amorphous Mg53Co47 oxide was studied in ML-r²SCAN+rVV10 (remark: a learned potential made the glass), where its mean cation coordination number equals 4.8.